Estimates only: a machine-learned model predicted what each named method would give, and no value below is a calculation or measurement. Some random noise has been added.

For W(110) on SiO2(101) (α-cristobalite structure) with an amount of Cl equivalent to 0.73 ML between them (remark: not checked against measurements), we find the estimated r2SCAN film-substrate work of separation (including relaxation, with the impurity remaining on the surface where it is more stable) to be 0.1 J/m².
Turning to the defect in Si (Fd-3m) made by adding interstitial S to the TeV cluster, the estimated HSE06 sequential binding energy (energy with which the preformed neutral cluster holds one further neutral interstitial) amounts to 4.04 eV.
[estimated HSE06] The defect binding energy (pair and separate parts all uncharged, positive means bound) for the nearest-neighbour configuration of the As-on-O substitution and the Ru_Al substitutional defect in Al2O3 (C2/m) is about 1.7 eV.
Next is an overlayer of Cu(111) on Nb-ended aluminium diboride-type NbB2(0001) with P at 4.0 atoms per nm² at the buried interface (remark: not checked against measurements), where estimated r2SCAN puts the interfacial work of separation at 2.4 J/m².
Next is Mo substituting for La in the first coordination shell of a vacant La site in hexagonal La2O3 (remark: all defects neutral), where estimated HSE06 puts the pairwise binding energy at 1.7 eV.
Method: estimated r2SCAN; property: impurity-modified work of separation; structure: a film of W(110) on Ta2B(101) (CuAl2 structure) with H at 1/3 monolayer coverage at the interface (remark: not checked against measurements); value: 3.9 J/m2.
Estimated HSE06 predicts the pairing energy (isolated neutral defects minus neutral pair, positive if bound) for the S interstitial next to a single F atom replacing Ge in SiGe to be 3.7 eV.
With the estimated HSE06 functional, the attachment energy (one extra neutral interstitial joining a neutral cluster, positive if bound) for an extra vanadium atom between lattice sites held at a vacancy with four Se on neighbouring lattice sites in Ge works out to 1.33 eV.
Entry for substitutional P on the N site next to Br occupying one N site in cubic BN: estimated HSE06 complex binding energy (sum of the two neutral formation energies minus that of the neutral pair) = 1.18 eV.
Note that the estimated HSE06 complex binding energy (sum of the two neutral formation energies minus that of the neutral pair) for Si (Fd-3m) with O at an interstitial site sitting right next to the Na_Si substitutional defect is 2.1 eV.
We consider F at an interstitial site placed at the K-on-Si(111) interface (remark: an idealized interface), for which the estimated r2SCAN interfacial segregation energy is about -4.03 eV.
Density functional theory with estimated r2SCAN puts the work of separation (relaxed, with the impurity staying on whichever surface gives the lower energy) for NiAl(110) on Ti-ended TiB2(0001) (aluminium diboride structure) with a sheet density of 8.0e14 B atoms per cm² where the two meet (remark: not checked against measurements) at about 3.7 J/m².
Estimated r2SCAN | W(110)/Ni2Si(210) (Co2Si structure) with 7.3 Si atoms per square nanometre between film and substrate (remark: not checked against measurements) | film-substrate work of separation (including relaxation, with the impurity remaining on the surface where it is more stable) | 3.0 J/m²
In the estimated r2SCAN description of Mn at an interstitial site located at the Si(001)/RhGa boundary (remark: an idealized interface), the segregation energy (final minus initial energy as the dopant leaves the semiconductor interior for the best interface site) is -1.83 eV.
According to estimated HSE06, the binding energy (energy released when two neutral defects form a neutral pair) for Se substituting for As immediately neighbouring a single Pd atom replacing B in zinc-blende BAs equals 1.33 eV.
